Predictions of a model fitted to DFT for real and hypothetical materials (not simulated directly)

With ML-HSE06 + SOC, we obtain for the GaSb/In₀.₄₃₇₅Al₀.₅₆₂₅As₀.₈₁₂₅Sb₀.₁₈₇₅ heterojunction (substrate: MgS₀.₈₁₂₅Te₀.₁₈₇₅(001)) (remark: this method failed a lab check) a CBO (In₀.₄₃₇₅Al₀.₅₆₂₅As₀.₈₁₂₅Sb₀.₁₈₇₅ relative to GaSb) of -0.17 eV.

Calculations on Al0.5625Ga0.4375As0.1875Sb0.8125/ZnS0.5Te0.5 on GaSb(110) with ML-HSE06 + SOC (remark: this method failed a lab check) yield a CBO (ZnS₀.₅Te₀.₅ relative to Al₀.₅₆₂₅Ga₀.₄₃₇₅As₀.₁₈₇₅Sb₀.₈₁₂₅) of -0.50 eV.

With ML-HSE06 + SOC, we obtain for Si0.125Ge0.875/Si0.875Ge0.125 on Al0.3125Ga0.6875As(001) (remark: this method failed a lab check) a CBO (Si₀.₈₇₅Ge₀.₁₂₅ relative to Si₀.₁₂₅Ge₀.₈₇₅) of -0.65 eV.

With ML-HSE06 + SOC, we obtain for the GaAs/In₀.₆₂₅Al₀.₃₇₅As₀.₃₇₅P₀.₆₂₅ heterojunction (substrate: Ge(110)) (remark: this method failed a lab check) a CBO (In₀.₆₂₅Al₀.₃₇₅As₀.₃₇₅P₀.₆₂₅ relative to GaAs) of 0.11 eV.

With ML-HSE06 + SOC, we obtain for In0.5Ga0.5As/In0.375Al0.625As0.25Sb0.75 on InP(110) (remark: this method failed a lab check) a CBO (In₀.₃₇₅Al₀.₆₂₅As₀.₂₅Sb₀.₇₅ relative to In₀.₅Ga₀.₅As) of 0.78 eV.

Calculations on In0.25Al0.25Ga0.5As/In0.3125Al0.6875As on InP(001) with ML-HSE06 + SOC (remark: this method failed a lab check) yield a CBO (In₀.₃₁₂₅Al₀.₆₈₇₅As relative to In₀.₂₅Al₀.₂₅Ga₀.₅As) of 0.43 eV.

Calculations on the Si/AlGaAs (18.75% Al) heterojunction (substrate: Si₀.₇₅Ge₀.₂₅(001)) with ML-HSE06 + SOC (remark: this method failed a lab check) yield a CBO (Al₀.₁₈₇₅Ga₀.₈₁₂₅As relative to Si) of 0.56 eV.

With ML-HSE06 + SOC, we obtain for the CdS₀.₅₆₂₅Se₀.₃₁₂₅Te₀.₁₂₅/InGaAs (12.5% In) heterojunction (substrate: InP(001)) (remark: this method failed a lab check) a CBO (In₀.₁₂₅Ga₀.₈₇₅As relative to CdS₀.₅₆₂₅Se₀.₃₁₂₅Te₀.₁₂₅) of 0.08 eV.